Rough figures, taken from calculations and perturbed at random

| compound | system | functional | equilibrium binding energy at the conduction band's bottom [eV] |
|---|---|---|---|
| 4H-SiC | one Ti atom in place of a host Si atom in the first coordination shell of the C_Si substitutional defect | approximate HSE06 | 0.24 |